# Learned estimates of DFT results for possibly hypothetical materials (not simulated directly)

| compound | symmetry | case | functional | surface formation energy [J/m2] |
|---|---|---|---|---|
| Cs4K3GaAs2 (001) surface | C2/m | - | ML-DFT (PBEsol) | 0.08 |
| BeAl2SN4 | Pmn21 | (001) surface | ML-DFT (r2SCAN) | 1.78 |